* As$_2$O$_8$Zn$_3$ in P2$_1$/c, No. 14, $\mathrm{Pd_{O}}$ center: ML-r2SCAN with HSE06 band edges (remark: further charges may be stable) (0/+1) level relative to the valence band maximum 2.6 eV
* barium selenide (BaSe$_3$) in P$\bar{4}$2$_1$m, No. 113, $\mathrm{F_{Se}}$ center: ML-DFT-HSE06 (remark: further charges may be stable) (0/+1) level relative to the valence band maximum 0.4 eV